Properties predicted by machine learning for real and hypothetical materials.

| compound | space group | method | remark | result |
|---|---|---|---|---|
| tetragonal MoS2Cl3 | P4mm | ML-r²SCAN+U+rVV10 | - | effective mass of holes 5.6 mₑ |
| Dy2O3(110) covered by KPrS2(10-14) | - | ML-r²SCAN+rVV10 | this method failed a lab check | interface separation energy 0.99 J m-2 |